Task: estimate the ML-DFT (r2SCAN) result for rhombohedral Al4Ga2H3LaO16Si2 [#148] (at 300 kelvin).
Answer: lattice part of the thermal conductivity along c 5.1 W/m·K

Task: estimate the ML-DFT (r2SCAN) result for ZnSiAsP [Cc].
Answer: optical refractive index 3.19

Task: estimate the ML-DFT (r2SCAN) result for orthorhombic Eu2GeO5 [#63].
Answer: predicted volumetric deformation potential of the energy gap -1.18 eV

Task: estimate the ML-DFT (r2SCAN) result for orthorhombic Ba8Nb4S24Zr3 [#65].
Answer: energy of cohesion 5.20 eV/atom